Crystal, Symmetry, System, Functional, E_vac − EF [eV]
Rh-Zn compound Rh₃Zn₅, "Cmmm, no. 65", (010)-oriented surface, ML-r2SCAN, 4.36
BeSn2Sb2, I41/amd, (112) surface, ML-r²SCAN+rVV10, 4.61
Hf₆Zr₂N (hafnium zirconium nitride), "P1, no. 1", (010)-oriented surface, ML-r2SCAN, 3.44
MgGa2Ge, Pnma, (210) surface, ML-r2SCAN, 4.13